Estimates for ideal, clean interfaces

BaGeO₃ (001) with a BaSb₂O₆ (11-20) overlayer by surrogate r2SCAN+rVV10 => work of separation 1.06 J/m²